# Surrogate-model predictions (not calculations)

According to ML-DFT (r2SCAN), the triclinic Ag₁₅AuB₁₆O₃₂ (001) surface in P1, No. 1 has a VBM depth below vacuum of 5.41 eV.